Surrogate-model predictions

monoclinic HfO2, interstitial Li and interstitial O side by side | ML-predicted HSE06 | complex binding energy with E_F at the conduction band's bottom 0.44 eV
SiGe, ordered as zinc blende (the real alloy is random), extra H atom between lattice sites directly beside O on the Si sublattice | surrogate HSE06 | pair binding energy for a Fermi level at the conduction band's bottom 1.15 eV
α-Al2O3 in R-3c, complex of the Al_O substitutional defect and C on the Al sublattice at nearest-neighbour separation | ML-estimated HSE06 (remark: shallow levels aren't counted) | +6/+4 level relative to the VBM 1.44 eV
beta-SiC, V_C defect next to substitutional As on the C site | estimated HSE06 | binding energy for As_C(+1) + v_C(0) + e⁻ → As_C–v_C(0) 1.21 eV
cassiterite (SnO2), B_Sn-Zn_Sn pair | surrogate HSE06 | charge-conserving binding energy for B_Sn(0) + Zn_Sn(0) → B_Sn–Zn_Sn(0) 1.36 eV
C in Fd-3m, K interstitial in the first coordination shell of substitutional W on the C site | ML-estimated HSE06 (remark: shallow levels aren't counted) | +2/+1 ionization level above the VBM 2.28 eV
Sc2O3, C_O with a neighbouring V_O in charge state -2, bixbyite | surrogate HSE06 | migration barrier 2.98 eV
h-BN in P63/mmc, nearest-neighbor pair of a vacant boron site and substitutional calcium on the boron sublattice | surrogate HSE06 | complex binding energy for total charge -1 3.86 eV
HfZrO4 in Pc, mobile interstitial Mn carrying total charge +2, ordered ferroelectric | ML-r2SCAN | hopping barrier for long-range diffusion 2.34 eV
diamond cubic Si in Fd-3m, complex of an extra, interstitial Cl atom and a Mn atom at an interstitial site | ML-predicted HSE06 (remark: shallow levels aren't counted) | transition level for +2/+1 relative to the VBM 0.51 eV
w-AlN, interstitial Ni atom and substitutional B on the Al site side by side | ML-predicted HSE06 (remark: shallow levels aren't counted) | E_C − ε(0/-1) 0.24 eV
cuprite Cu2O, nearest-neighbor pair of N replacing an O atom and substitutional Ga on the Cu sublattice | ML-estimated HSE06 (remark: shallow levels aren't counted) | depth of the +1/0 level below the CBM 0.62 eV
α-quartz SiO2 in P3221, nearest-neighbour pair of the P_O substitutional defect and a single B atom replacing Si | surrogate HSE06 | binding energy (positive if they attract) (between neutral defects) 3.76 eV
monoclinic ZrO2 in P21/c, Te replacing an O atom beside Hf replacing a Zr atom | ML-HSE06 | E_B (neutral) 0.07 eV
bixbyite Y2O3, one O atom in an interstitial position with Cu at a site normally held by Y as its nearest neighbour | surrogate HSE06 (remark: shallow levels aren't counted) | +2/+1 level, VBM-referenced 0.64 eV
CaF2 in Fm-3m, single C atom replacing F and the Na interstitial side by side | ML-HSE06 (remark: shallow levels aren't counted) | energy of the +6/+4 transition above the valence band top 3.06 eV
bixbyite In2O3, Ni on In's site next to Zn on In's site | estimated HSE06 | association energy for Ni_In(-1) + Zn_In(-1) → Ni_In–Zn_In(-2) -0.28 eV
wurtzite GaN, single As atom replacing N adjacent to a single K interstitial | ML-estimated HSE06 | complex binding energy, As_N(0) + K_i(+1) → As_N–K_i(+1) 0.19 eV
rhombohedral LiTaO3, +1 state of Br interstitial | surrogate r2SCAN | migration barrier 1.05 eV
β-Ga2O3, Y on the Ga site beside Al at a Ga site | ML-predicted HSE06 | binding energy (positive if they attract) (between neutral defects) 0.04 eV
β-Si3N4, complex of an interstitial O atom and the P_N substitutional defect at nearest-neighbour separation | ML-HSE06 | reaction energy gain for P_N(0) + O_i(-2) → P_N–O_i(-2) 0.68 eV
zinc-blende GaAs, K at an interstitial site in the first coordination shell of Hf on the Ga sublattice | surrogate HSE06 (remark: shallow levels aren't counted) | position of the +2/0 level above the VBM 1.27 eV
zinc-blende CdTe, Sr_Cd-N_i pair | surrogate HSE06 | reaction energy gain for Sr_Cd(0) + N_i(0) → Sr_Cd–N_i(0) 0.29 eV
rock-salt TiN, Sn_N–V_N complex | ML-r2SCAN | diffusion barrier 4.04 eV